Values estimated by a neural network for real and hypothetical materials (not calculations)

[ML-DFT-r2SCAN] SrSc2(P2O7)2 [P-1], (010) face, from the bulk band edges: IP = 7.83 eV
[ML-DFT-HSE06] CrSnGeO6 [P42nm], (100) face, from the bulk band edges: IP = 8.69 eV
[ML-DFT-HSE06] V2GeO4 [Pnma], (001) face, from the bulk band edges: IP = 4.33 eV
[ML-DFT-r2SCAN] neodymium magnesium aluminum selenide Nd3MgAlSe7 [P63], (10-10) face, from the bulk band edges (remark: 4f levels left out): IP = 5.50 eV
[ML-DFT-HSE06] GeTe2 [Fdd2], (100) face, from the bulk band edges: IP = 5.49 eV
[ML-DFT-r2SCAN] Ge2SiN4 [P21/m], (011) surface, from the bulk band edges: IP = 6.59 eV
[ML-DFT-r2SCAN] strontium tin vanadium oxide SrSnV2O8 [C2/m], (11-2) face, from the bulk band edges: IP = 8.03 eV
[ML-DFT-r2SCAN] double perovskite Ba2MgMoO6, (111) face, from the bulk band edges: IP = 4.16 eV
[ML-DFT-HSE06] radium molybdenum nitride Ra3MoN4 [Pbca], (100) face, from the bulk band edges: IP = 2.94 eV
[ML-DFT-r2SCAN] barium aluminum oxide BaAl4O7 [C2/c], (001) face, from the bulk band edges: IP = 6.15 eV
[ML-DFT-r2SCAN] Ba6CaPoO9 [Fm-3m], (100) face, from the bulk band edges: IP = 3.09 eV
[ML-DFT-r2SCAN] zinc beryllium selenide ZnBeSe2 [Pm], (10-1) face, from the bulk band edges: IP = 5.89 eV
[ML-DFT-r2SCAN] Bi2S2Te [I4/mmm], (103) face, from the bulk band edges: IP = 5.08 eV
[ML-DFT-HSE06] scandium niobium oxide ScNbO4 [I41/amd], (100) face, from the bulk band edges: IP = 8.86 eV
[ML-r²SCAN+rVV10] cesium cadmium bromide CsCdBr3 [Pnma], (001) face, from the bulk band edges: IP = 6.82 eV
[ML-r²SCAN+U] Ca3Sb4O6F6 [I-43m], (100) face, from the bulk band edges: IP = 6.54 eV